{"formula": "EuAg2Te2", "sg": "P-3m1, #164", "xc": "ML-r2SCAN+rVV10", "remark": "without LO-TO splitting", "highest optical phonon frequency at Γ [cm^-1]": 127}
{"formula": "InAlP (In content 31.25%)–SiGe (Ge content 84.375%) heterointerface on Ge(110)", "xc": "ML-HSE06+SOC", "remark": "this method failed a lab check", "ΔEv (In0.3125Al0.6875P relative to Si0.15625Ge0.84375) [eV]": -1.3}
{"formula": "In3Fe2Se2", "sg": "C2/m, #12", "xc": "ML-DFT-PBEsol", "estimated energy gap [eV]": 0.0}
{"formula": "BiSb3O9", "sg": "P21/m", "case": "N on O's site", "xc": "ML-DFT-HSE06", "remark": "further charges may be stable", "trap level Et − Ev (0/-1) [eV]": 1.6}